Task: estimate the ML-GGA-PBEsol result for RbK2Ho(PO4)2 (P-3m1).
Answer: rigidity modulus 33.4 GPa

Task: estimate the ML-r2SCAN+rVV10 result for AuRb₈I₄Cl₃ (R-3m).
Answer: effective mass of holes 7.0 m₀

Q: What does ML-r2SCAN+U give for the CoSbO₃(110) surface (Cmc2₁)?
A: The ionization energy is 5.87 eV.

Task: estimate the ML-HSE06 with spin–orbit coupling result for the GaAs₀.₉₃₇₅Sb₀.₀₆₂₅/In₀.₁₂₅Ga₀.₈₇₅P interface, coherently strained to (001)-oriented GaAs₀.₅₆₂₅P₀.₄₃₇₅ (remark: this method failed a lab check).
Answer: VBO (GaAs₀.₉₃₇₅Sb₀.₀₆₂₅ relative to In₀.₁₂₅Ga₀.₈₇₅P) 0.65 eV